Surrogate-model predictions

{"formula": "β-Ga2O3", "case": "C_i-H_i complex", "xc": "surrogate HSE06", "binding energy (positive if they attract) (C_i(0) + H_i(+1) → C_i–H_i(+1)) [eV]": 0.78}
{"formula": "m-HfO2", "case": "nearest-neighbour configuration of a single F atom replacing O and interstitial Be", "xc": "surrogate HSE06", "binding energy (positive if they attract) (F_O(+1) + Be_i(+2) → F_O–Be_i(+3)) [eV]": -0.45}
{"formula": "2H-WSe2", "case": "Mg_W-N_Se pair", "xc": "surrogate HSE06", "neutral-state association energy [eV]": 0.54}
{"formula": "wurtzite GaN", "case": "Nb on the Ga sublattice next to substitutional Y on the Ga site", "xc": "ML-HSE06", "complex binding energy, Nb_Ga(+1) + Y_Ga(0) → Nb_Ga–Y_Ga(+1) [eV]": 0.23}
{"formula": "silicon", "case": "B_Si-N_i complex", "xc": "surrogate HSE06", "binding energy when E_F lies at the valence band's top [eV]": 1.24}
{"formula": "4H-SiC", "sg": "P63mc", "case": "Re at a C site next to a missing C atom", "xc": "ML-estimated HSE06", "pair binding energy at total charge +2 [eV]": 1.81}
{"formula": "α-quartz SiO2", "case": "nearest-neighbor pair of interstitial H and Y on the Si site", "xc": "estimated HSE06", "binding energy (positive if they attract) (Y_Si(0) + H_i(+1) → Y_Si–H_i(+1)) [eV]": 1.35}
{"formula": "germanium", "case": "nearest-neighbor pair of a N atom at an interstitial site and a N interstitial", "xc": "ML-HSE06", "charge-conserving binding energy for N_i(0) + N_i(0) → N_i–N_i(0) [eV]": 2.8}
{"formula": "rutile TiO2", "sg": "P42/mnm", "case": "Ga_O-Ge_Ti complex", "xc": "estimated HSE06", "fixed-charge binding energy (q = +5) [eV]": 0.45}
{"formula": "hexagonal La2O3", "case": "complex of substitutional aluminum on the lanthanum sublattice and a copper atom at an interstitial site", "xc": "ML-predicted HSE06", "equilibrium binding energy at the conduction band's bottom [eV]": 0.26}
{"formula": "rhombohedral perovskite LaAlO3", "case": "nearest-neighbor pair of a V_La vacancy and zirconium replacing an aluminum atom", "xc": "estimated HSE06", "defect-pair binding energy for Zr_Al(+1) + v_La(-3) → Zr_Al–v_La(-2) [eV]": 0.66}
{"formula": "cuprite Cu2O", "case": "Ag substituting for Cu next to Sc on the Cu site", "xc": "estimated HSE06", "binding energy (positive if they attract) (between neutral defects) [eV]": 0.19}
{"formula": "wurtzite AlN", "case": "La_Al-Te_N pair", "xc": "ML-HSE06", "Fermi-level-dependent binding energy at the conduction band's bottom [eV]": 0.78}
{"formula": "diamond (C)", "case": "Al occupying one C site in the first coordination shell of one F atom in an interstitial position", "xc": "ML-HSE06", "complex binding energy, Al_C(-1) + F_i(-1) → Al_C–F_i(-2) [eV]": -0.97}
{"formula": "Si2N2O", "sg": "Cmc21", "case": "Lu_Si-F_i pair", "xc": "ML-estimated HSE06", "pair binding energy (Lu_Si(-1) + F_i(-1) → Lu_Si–F_i(-2)) [eV]": 0.13}
{"formula": "tetragonal SrTiO3", "sg": "I4/mcm", "case": "complex of a Hf_Sr substitution and lanthanum substituting for titanium", "xc": "ML-HSE06", "charge-neutral pair binding energy [eV]": 2.96}